About these data: all values are estimated by a machine-learned model of the named method and are neither calculated nor measured. Some random noise has been added.

The estimated hybrid DFT (HSE06) result for the binding energy of the complex for neutral pair from neutral constituents (energy cost of separating the pair) of the Zn–Mn complex (Zn_i–Mn_Ge) in zinc-blende Si0.5Ge0.5 (chemically ordered alloy) is 2.18 eV.
Within the estimated hybrid DFT (HSE06) approximation, the binding energy (positive if they attract) (between neutral defects) for B on Ge's site next to interstitial Li in zinc-blende SiGe (F-43m, an ordered alloy) takes the value 1.0 eV.
The estimated hybrid DFT (HSE06) value of the E_b for neutral defects (> 0 is attractive) for In on Ge's site next to In on Ge's site in zinc-blende SiGe (F-43m, an ordered alloy) is 0.6 eV.
The estimated hybrid DFT (HSE06) value of the association energy (neutral defects, energy released on pairing) for a pair made of an interstitial Zr atom and an interstitial Li atom in Si is 0.80 eV.
The predicted pairing energy for neutral defects (energy cost of separating the pair) for the Mg_Ge-Ti_i complex in diamond-cubic Ge (Fd-3m), using estimated hybrid DFT (HSE06), is about 2.1 eV.
Modelling a complex of Cr at an interstitial site and a N substitutional in Si-I with estimated hybrid DFT (HSE06), one finds that the complex binding energy (positive if bound) for neutral defects is about 2.0 eV.
The estimated hybrid DFT (HSE06) value of the binding energy (positive if they attract) (between neutral defects) for Zr at a substitutional site next to Mg at a substitutional site in silicon-I is about 2.1 eV.
The short answer is that the estimated hybrid DFT (HSE06) binding energy (neutral pair from neutral constituents, positive = bound) for a defect pair of a substitutional Cr impurity at the Ge site and a substitutional Se impurity at the Ge site (Cr$_\text{Ge}$–Se$_\text{Ge}$) in zinc blende SiGe (ordered alloy) is about 1.3 eV.
This section concerns a monovacancy with one Se and three S substituted in its first shell in Si-I, whose total binding energy (energy released on assembling the neutral cluster from isolated neutral defects) in estimated hybrid DFT (HSE06) is about 11.0 eV.
The short answer is that the estimated hybrid DFT (HSE06) binding energy (positive if they attract) (between neutral defects) for Feᵢ-Sn_Si in elemental silicon is 0.2 eV.
Estimated hybrid DFT (HSE06) pair binding energy (neutral pair from neutral constituents, energy released on pairing) for In on Si's site next to Mo on Si's site in diamond cubic Si (Fd-3m): 0.3 eV.
Our estimated hybrid DFT (HSE06) estimate of the binding energy (positive if they attract) (between neutral defects) for substitutional zirconium adjacent to substitutional cadmium in Si is 0.8 eV.
In the estimated hybrid DFT (HSE06) description of the complex formed when interstitial Fe joins a single GeV defect in diamond cubic Si, the incremental binding energy (separate cluster and interstitial minus the combined complex, all neutral) is 4.3 eV.
